Rough figures, taken from calculations and perturbed at random.

In approximate r²SCAN (Ansatz, unrelaxed, spin orbit: False), the ΔSBH for electrons associated with substitutional In on Ge site 3 of plane 2, with 2 Ge and 2 Si nearest neighbors, in sample 17 of an amorphous Ti₀.₅₀(Si,Ge)0.50 contact to Si₀.₅Ge₀.₅ is 0.27 eV.
Q: What is the approximate HSE06 (Ansatz, unrelaxed, k points: 2, spin: True) ΔSBH for electrons for B for Si in plane 1 (site 1, with 3 Co and 2 Si as neighbours) at a contact of amorphous Co0.50Si0.50 on Si, sample 1? A: -0.1 eV.
With exchange and correlation described by approximate HSE06 + spin-orbit coupling, the ΔSBH for electrons for B for Si in the film (site 5, with 5 Ti and 3 Si as neighbours) at a contact of amorphous Ti0.50Si0.50 on Si, sample 1 is 0.0 eV.
The approximate r²SCAN (Ansatz, on VASP's structure, k points: 4) ΔSBH for electrons for Sb_Si in the film at the a-Ti₀.₃₃Si₀.₆₇/Si interface (sample 4, site 13, neighbors: 5 Ti, 4 Si) is about 0.08 eV.
This section concerns S substituted for Ge in an amorphous Ti₀.₅₀(Si,Ge)0.50 contact layer on Si₀.₅Ge₀.₅ (wide sample 3, site 10, 6 Ti and 1 Ge neighbors), whose ΔSBH for electrons in approximate r²SCAN (VASP, relaxed) is about 0.0 eV.
With the approximate r²SCAN (VASP, relaxed) functional, the ΔSBH for electrons for Se in a void of the film (site 2, with 2 Ti and 6 Si as neighbours) at a contact of amorphous Ti0.50Si0.50 on Si, sample 1 works out to about 0.07 eV.
If approximate r²SCAN (VASP, relaxed) is used for the Si₀.₅Ge₀.₅/amorphous Ti₀.₅₀(Si,Ge)0.50 interface (sample 4) with Ga in place of Si at site 1 of layer 4 (neighboring atoms: 1 Ge and 3 Si), the resulting ΔSBH for electrons is about 0.6 eV.
With the approximate HSE06 (Ansatz, unrelaxed) functional, the ΔSBH for electrons for B at film void site 3 (neighbors Ti ×3, Ge ×4, Si ×1) in a-Ti₀.₅₀(Si,Ge)0.50/Si₀.₅Ge₀.₅ contact stack sample #16 works out to about -0.2 eV.
Note on B for Si in plane 3 (site 3, with 4 Si as neighbours) at a contact of amorphous Ti0.50(Si,Ge)0.50 on Si0.5Ge0.5, wide sample 6: ΔSBH for electrons with approximate HSE06 + spin-orbit coupling is about 0.3 eV.
If you need the ΔSBH for electrons for S for Si in plane 2 (site 1, with 4 Si as neighbours) at a contact of amorphous Ti0.50Si0.50 on Si, sample 19, approximate HSE06 + spin-orbit coupling gives -0.37 eV.
For the Si₀.₅Ge₀.₅/amorphous Ti₀.₃₃(Si,Ge)0.67 interface (sample 2) with B in place of Si at site 1 of layer 1 (neighboring atoms: 2 Ge and 2 Si), the ΔSBH for electrons expected from approximate HSE06 + spin-orbit coupling is 0.3 eV.
Density functional theory with approximate r²SCAN (VASP, relaxed) puts the ΔSBH for electrons for Al_i in the a-Ti₀.₅₀(Si,Ge)0.50 layer of a contact to Si₀.₅Ge₀.₅ (site 2, coordination 4 Ge + 1 Si, sample #11) at about 0.21 eV.
